{"formula": "Ag4O2N2Se", "sg": "Pna2_1", "xc": "ML-r2SCAN + spin-orbit coupling", "conduction-band spin splitting [meV]": 0.0}
{"formula": "O14H14N2F3", "sg": "P-1", "xc": "ML-r2SCAN + spin-orbit coupling", "conduction-band spin splitting [meV]": 0.0}
{"formula": "C24H26Cd2Br4O10", "sg": "P-1", "xc": "ML-r2SCAN + spin-orbit coupling", "conduction-band spin splitting [meV]": 0.0}
{"formula": "AgCaTeF", "sg": "P4/nmm", "xc": "ML-r2SCAN + spin-orbit coupling", "conduction-band spin splitting [meV]": 0.0}
{"formula": "KH14C14BrO8", "sg": "P2_1", "xc": "ML-r2SCAN + spin-orbit coupling", "conduction-band spin splitting [meV]": 0.0}
{"formula": "TaSr2O3N", "sg": "Immm", "xc": "ML-r2SCAN + spin-orbit coupling", "conduction-band spin splitting [meV]": 0.0}
{"formula": "Ca5SrSe6", "sg": "C2/m", "xc": "ML-r2SCAN + spin-orbit coupling", "conduction-band spin splitting [meV]": 0.0}
{"formula": "C8H8N2Na2O14Pt", "sg": "P-1", "xc": "ML-r2SCAN + spin-orbit coupling", "conduction-band spin splitting [meV]": 0.0}
{"formula": "C14H12Br2N2", "sg": "P2_1/c", "xc": "ML-r2SCAN + spin-orbit coupling", "conduction-band spin splitting [meV]": 0.0}
{"formula": "MgCaPI", "sg": "P4/nmm", "xc": "ML-r2SCAN + spin-orbit coupling", "conduction-band spin splitting [meV]": 0.0}
{"formula": "CdTlRbCl6", "sg": "P312", "xc": "ML-r2SCAN + spin-orbit coupling", "conduction-band spin splitting [meV]": 0.0}
{"formula": "Na3KI4", "sg": "Cmmm", "xc": "ML-r2SCAN + spin-orbit coupling", "conduction-band spin splitting [meV]": 0.0}
{"formula": "PtCaCl6", "sg": "P-31c", "xc": "ML-r2SCAN + spin-orbit coupling", "conduction-band spin splitting [meV]": 0.0}
{"formula": "Ti2Cu2O5", "sg": "P2", "xc": "ML-r2SCAN + spin-orbit coupling", "conduction-band spin splitting [meV]": 0.2}
{"formula": "MoHoO4F", "sg": "P2_1/c", "xc": "ML-r2SCAN + spin-orbit coupling", "conduction-band spin splitting [meV]": 0.0}
{"formula": "Sr2ScTaN4", "sg": "P2/m", "xc": "ML-r2SCAN + spin-orbit coupling", "conduction-band spin splitting [meV]": 0.0}